{"formula": "K₂Rb₂HgF₆", "sg": "C2/m", "xc": "ML-r2SCAN meta-GGA", "hole effective mass [m_e]": 11.2}
{"formula": "Fr₂CaH₂F₂", "sg": "Cm", "xc": "ML-r2SCAN meta-GGA", "hole effective mass [m_e]": 3.9}
{"formula": "ScIn₂F₅", "sg": "C2/c", "xc": "ML-r2SCAN meta-GGA", "hole effective mass [m_e]": 1.18}
{"formula": "Ni2Po3O8", "sg": "C2/c", "xc": "ML-r2SCAN meta-GGA", "hole effective mass [m_e]": 5.4}
{"formula": "LiSc₃F₁₀", "sg": "Pmma", "xc": "ML-r2SCAN meta-GGA", "hole effective mass [m_e]": 6.9}
{"formula": "C10H8N2O3Se", "sg": "P-1", "xc": "ML-r2SCAN+rVV10", "hole effective mass [m_e]": 6.1}
{"formula": "BaSb4Mo3F24", "sg": "P-1", "xc": "ML-r2SCAN meta-GGA", "hole effective mass [m_e]": 21.6}
{"formula": "C₁₀H₁₂ClCuNO₄", "sg": "P1̄", "xc": "ML-r2SCAN+rVV10", "hole effective mass [m_e]": 16.5}
{"formula": "Cs₂ScCuP₂", "sg": "P4̄m2", "xc": "ML-r2SCAN+rVV10", "hole effective mass [m_e]": 1.06}
{"formula": "Ba4Nb2O9", "sg": "P-3m1", "xc": "ML-r2SCAN meta-GGA", "hole effective mass [m_e]": 4.6}
{"formula": "Ag₅Cl₂H₃", "sg": "C2/m", "xc": "ML-r2SCAN meta-GGA", "hole effective mass [m_e]": 0.90}
{"formula": "C₄H₄Br₄O₄Cd₃", "sg": "Pbcn", "xc": "ML-r2SCAN+rVV10", "hole effective mass [m_e]": 4.2}
{"formula": "MgGa2GeN4", "sg": "Pmn21", "case": "carriers: holes", "xc": "ML-HSE06 with spin-orbit coupling where it matters, averaged at 300 K, over all directions", "average hole effective mass (HSE06) [m_e]": 1.34}
{"formula": "BaAuGaSe3", "sg": "P4/n", "xc": "ML-r2SCAN meta-GGA", "hole effective mass [m_e]": 0.83}
{"formula": "Zn₃Mn₂V₆O₂₀", "sg": "P1", "xc": "ML-r2SCAN+U", "hole effective mass [m_e]": 12.3}
{"formula": "MgCaO₂", "sg": "Pna2₁", "xc": "ML-r2SCAN meta-GGA", "hole effective mass [m_e]": 3.9}
{"formula": "Sm₄Te₃Br₆", "sg": "C2/c", "xc": "ML-r2SCAN+rVV10", "hole effective mass [m_e]": 0.95}
{"formula": "ZrWO4", "sg": "Cmmm", "xc": "ML-r2SCAN+U", "hole effective mass [m_e]": 1.76}
{"formula": "Rb4Na6SeS12", "sg": "Cmmm", "xc": "ML-r2SCAN+rVV10", "hole effective mass [m_e]": 2.90}
{"formula": "KBa₂AtO₆", "sg": "R3", "xc": "ML-r2SCAN meta-GGA", "hole effective mass [m_e]": 8.1}
{"formula": "C₂₁F₁₉P", "sg": "P1", "xc": "ML-r2SCAN+rVV10", "hole effective mass [m_e]": 9.7}
{"formula": "KCa₃SbO₆", "sg": "Pmn2₁", "xc": "ML-r2SCAN meta-GGA", "hole effective mass [m_e]": 6.4}
{"formula": "C26H24N2NiSe2S4", "sg": "P-1", "xc": "ML-r2SCAN+rVV10", "hole effective mass [m_e]": 13.5}
{"formula": "Na₂Ba₂ThS₅", "sg": "C2/m", "xc": "ML-r2SCAN+rVV10", "hole effective mass [m_e]": 1.91}
{"formula": "NaBiCu₂Br₄", "sg": "I222", "xc": "ML-r2SCAN+rVV10", "hole effective mass [m_e]": 1.19}
{"formula": "NH₄Na(H₂PHg₄)₂", "sg": "P1̄", "xc": "ML-r2SCAN+rVV10", "hole effective mass [m_e]": 0.72}
{"formula": "Cu₂ZrTeSe₂", "sg": "C2/m", "xc": "ML-r2SCAN meta-GGA", "hole effective mass [m_e]": 0.44}
{"formula": "K2Li2TiSe4", "sg": "I-42m", "xc": "ML-r2SCAN+rVV10", "hole effective mass [m_e]": 1.29}
{"formula": "Na₃AuSe₂", "sg": "R32", "xc": "ML-r2SCAN meta-GGA", "hole effective mass [m_e]": 1.88}
{"formula": "C₁₈H₁₈In₄O₆", "sg": "P1", "xc": "ML-r2SCAN+rVV10", "hole effective mass [m_e]": 5.2}
{"formula": "C36H30Cl6Te3", "sg": "Cm", "xc": "ML-r2SCAN+rVV10", "hole effective mass [m_e]": 5.1}
{"formula": "Na₂C₄Se₇", "sg": "P1̄", "xc": "ML-r2SCAN+rVV10", "hole effective mass [m_e]": 1.76}